Learned estimates of DFT results for real and hypothetical materials (not calculations).

Calculations on the bismuth interstitial (Bi_i) in K3DyAs2S8 [C2/c, No. 15] with an ML model of the study of a defect (r2SCAN+rVV10, against HSE06's band edges) (remark: further charges may be stable) yield a defect formation enthalpy at mid-gap EF under the growth conditions most favourable to the defect of 2.31 eV.

Calculations on a magnesium dopant on an indium site (MgIn) in AgHg2InS4 [Cm, No. 8] with an ML model of the study of a defect (r2SCAN+rVV10, against HSE06's band edges) (remark: further charges may be stable) yield a defect formation enthalpy at mid-gap EF under the growth conditions most favourable to the defect of 0.45 eV.

Calculations on a barium self-interstitial (Ba_i) in BaSc2S4 [Pnma, No. 62] (at the defect's most favorable μ limit) with ML-r2SCAN with HSE06 band edges (remark: further charges may be stable) yield an energy of defect formation with the Fermi level at the gap centre of 4.20 eV.

Calculations on the hydrogen interstitial (H_i) in Sr3Ga2O6 [I4/mmm, No. 139] with an ML model of the study of a defect (r2SCAN, against HSE06's band edges, with one trapped carrier's self-interaction removed) (remark: further charges may be stable) yield a defect formation enthalpy at mid-gap EF under the growth conditions most favourable to the defect of 0.47 eV.

Calculations on interstitial Fe in Ag2HgGeO2Se2 [C2] with an ML model of the study of a defect (r2SCAN+rVV10, against HSE06's band edges) (remark: further charges may be stable) yield a defect formation enthalpy at mid-gap EF under the growth conditions most favourable to the defect of 1.75 eV.

Calculations on the hydrogen interstitial (H_i) in PdSe [P4_2/m, No. 84] with an ML model of the study of a defect (r2SCAN, against HSE06's band edges) (remark: further charges may be stable) yield a defect formation enthalpy at mid-gap EF under the growth conditions most favourable to the defect of 0.44 eV.

Calculations on an indium dopant on a zinc site (InZn) in Zn2Al2Te3Se [C2, No. 5] (at the defect's most favorable μ limit) with ML-r2SCAN+rVV10 with HSE06 band edges (remark: further charges may be stable) yield an energy of defect formation with the Fermi level at the gap centre of 0.88 eV.

Calculations on F on Se's site in Na9Be3H5Se4O22 [Pmm2] with an ML model of the study of a defect (r2SCAN, against HSE06's band edges) (remark: further charges may be stable) yield a defect formation enthalpy at mid-gap EF under the growth conditions most favourable to the defect of 4.07 eV.

Calculations on the hydrogen interstitial (H_i) in Ga4SiO8 [C2/m, No. 12] with an ML model of the study of a defect (r2SCAN, against HSE06's band edges) (remark: further charges may be stable) yield a defect formation enthalpy at mid-gap EF under the growth conditions most favourable to the defect of 0.26 eV.

With ML-r2SCAN+rVV10 with HSE06 band edges, we obtain for a copper dopant on a cadmium site (CuCd) in CdAlSbTe [R3m, No. 160] (at the defect's most favorable μ limit) (remark: further charges may be stable) an energy of defect formation with the Fermi level at the gap centre of 0.24 eV.

Calculations on the oxygen vacancy (VO) in CoBiO4·Sc2O [P-1, No. 2] (at the defect's most favorable μ limit) with ML-r2SCAN with HSE06 band edges (remark: further charges may be stable) yield an energy of defect formation with the Fermi level at the gap centre of 2.21 eV.

With ML-r2SCAN with HSE06 band edges, we obtain for a fluorine dopant on an oxygen site (FO) in La3SbO3 [C2/m, No. 12] (at the defect's most favorable μ limit) (remark: further charges may be stable) an energy of defect formation with the Fermi level at the gap centre of 0.48 eV.